These calculated values have been blurred a little, so none is exact.

In the case of a tetragonal Bi2O2Se(103)/orthorhombic SiS2(110) heterostructure, the valence band step from the substrate to the film from approximate r2SCAN+rVV10 with HSE06 band edges is 1.92 eV.
The peak energy of the highest guest-atom jump obtained with approximate r²SCAN for Al-vacancy-assisted migration of Al-site In in fcc Al (Fm-3m, cubic) is about 0.5 eV.
The short answer is that the approximate r²SCAN E_seg (relative to bulk InP) for As- or P-site Te at the In0.5Ga0.5As-on-InP(001) interface (0.72×10¹⁴ per cm²) is about -0.04 eV.
For the metastable Ec − ε(3-/2-) for a complex of Al-site Li and an interstitial H atom (Li_Al–H_i) in 2H-AlN, the approximate HSE06 value is about 1.92 eV.
The approximate HSE06 result for the migration barrier for 3D percolation of F diffusing interstitially in tetragonal ZrO2 (P42/nmc, tetragonal, charge state -1) (remark: With this defect the whole of the smaller supercell can distort from the tetragonal structure, and fall in r2SCAN by 0.4 eV) is 1.07 eV.
The ε(6-/5-) − Ev obtained with approximate HSE06 for a complex of O-site N and Hf-site Ta (N_O–Ta_Hf) in HfO2 (Pca21, orthorhombic) (remark: some electrons of N_O–Ta_Hf(-5) may be the host's own; N_O–Ta_Hf(-5) may not be converged; some electrons of N_O–Ta_Hf(-6) may be the host's own; N_O–Ta_Hf(-6) may not be converged) is about 5.70 eV.
For reference, the approximate HSE06 E_seg (relative to bulk In0.25Ga0.75N) for S in place of N at the interface of In0.25Ga0.75N on GaN(0001) (2.85×10¹⁴ per cm²) is -0.1 eV.
Question: For Cu as an interstitial at the interface of GaAs on Ge(110) (1.46×10¹⁴ per cm²) (remark: another sort of site lies lower), what is the E_seg (relative to bulk GaAs) in approximate HSE06? Answer: -0.17 eV.
The upper bound on the 3D migration barrier obtained with approximate r²SCAN for Na diffusing interstitially in rutile SnO2 (P42/mnm, tetragonal, charge state +1) is 2.98 eV.
At the approximate r²SCAN level, the solute–vacancy binding energy Eb (Eb > 0 for attraction) for Ti-vacancy-assisted migration of Ti-site Ag in hcp Ti (P63/mmc, hexagonal) is about 0.2 eV.
